crystal & theory & remark & W_sep [J m⁻²] \\
\hline
tetragonal BaTe3(101) deposited on rock-salt NiO(100) & ML-r2SCAN+rVV10 & this method failed a lab check & 0.60 \\
bcc Mo(110) deposited on cubic SrSe(100) & ML-r2SCAN+rVV10 & this method failed a lab check & 1.15 \\
pyrite-type CuS2(110) deposited on AuCu3-type TmIn3(100) & ML-r2SCAN+rVV10 & this method failed a lab check & 2.72 \\
P63/mmc WS2(0001) on P63/mmc AuSn(0001) & ML-r2SCAN+rVV10 & this method failed a lab check & 0.55 \\
fcc Co(110) deposited on orthorhombic BiTi8O7(010) & ML-r2SCAN+rVV10 & this method failed a lab check & 2.79 \\
Fm-3m AgBr(100) on P-3m1 BaMg2Bi2(10-11) & ML-r2SCAN+rVV10 & this method failed a lab check & 0.81 \\
cubic NbN(100) deposited on α-W(100), fit 3 & ML-r2SCAN+rVV10 & this method failed a lab check & 5.25 \\
hexagonal Ba4Ta2O9(0001) deposited on tetragonal Si3Ge(112) [diamond structure (110)] & ML-r2SCAN+rVV10 & this method failed a lab check & 0.61 \\